{"formula": "amorphous Co0.4Fe0.36Y0.24", "xc": "ML-r²SCAN", "remark": "a learned potential made the glass", "volumetric mass density [g/cc]": 6.74}
{"formula": "amorphous Co0.4Nb0.31Fe0.29", "xc": "ML-r²SCAN", "remark": "a learned potential made the glass", "volumetric mass density [g/cc]": 8.53}